1. Pd5In3 contact to cadmium selenide (0001): ML-r2SCAN interface energy 0.7 J m⁻²
2. 1L-GaS/rhodium (100): ML-r2SCAN+rVV10 with HSE06 band edges (remark: this method failed a lab check) electron barrier height 1.0 eV